Y2N3C2 (Cmmm), neutral vacant C site (Va_C), in the carbon-rich limit / ML-r2SCAN / E_form: 0.77 eV
InAsSe3 (R3m), neutral vacant As site (Va_As), in the arsenic-rich limit / ML-r²SCAN+rVV10 / E_form: 1.59 eV
Mn4Ga2As2Te3 (R-3m), neutral Te vacancy, Te-rich / ML-r2SCAN / E_form: 2.30 eV
Sc5B2N6 (C2/m), neutral vacant Sc site (Va_Sc), in the scandium-rich limit / ML-r2SCAN / E_form: 4.85 eV
Rb2Ti4P3N3 (P-3m1), neutral vacant N site (Va_N), in the nitrogen-rich limit / ML-PBEsol / E_form: 3.48 eV
Zr3GaC2 (P63/mmc), neutral vacant Ga site (Va_Ga), in the gallium-rich limit / ML-r2SCAN / E_form: 2.52 eV
Pa3HfSe2Zn6 (P6/mmm), neutral vacant Se site (Va_Se), in the selenium-rich limit / ML-r2SCAN / E_form: 3.73 eV
BaLaNbO5 (Pna21), neutral vacant O site (Va_O), in the oxygen-rich limit / ML-r2SCAN / E_form: 5.96 eV
CsNbOsTe4 (I-4), neutral vacant Nb site (Va_Nb), in the niobium-rich limit / ML-r²SCAN+rVV10 / E_form: 2.55 eV
SrMg4Pd2 (P42/mnm), neutral Mg vacancy, Mg-rich / ML-r²SCAN+rVV10 / E_form: 1.48 eV
Ca2NiAlSb5 (Ima2), neutral vacant Sb site (Va_Sb), in the antimony-rich limit / ML-r²SCAN+U / E_form: 0.61 eV
Rh3Pt3Sn2Bi4 (P-3m1), neutral vacant Pt site (Va_Pt), in the platinum-rich limit / ML-r²SCAN+rVV10 / E_form: 0.49 eV